Output of a DFT surrogate for possibly hypothetical materials (not first-principles results):

compound, symmetry, functional, mean electron mass [m_e]
Be2AsP, P2_12_12_1, "ML-r2SCAN+rVV10, without spin-orbit coupling, over all directions", 0.38
InScN2, Pmc2_1, ML-DFT (r2SCAN), 0.30
IrPbCaO6, P-31c, ML-DFT (r2SCAN), 1.80
Ni5Cu2O8, P4/mnc, ML-r2SCAN+U, 1.30
Bi2Cd2O5, P-1, ML-DFT (r2SCAN), 1.02
GeSe (germanium selenide), Pmmn, ML-r2SCAN+rVV10, 0.164
VNbCu6S8, P-1, ML-DFT (r2SCAN), 3.5
GaInK2Cl4, P2/m, ML-r2SCAN+rVV10, 0.62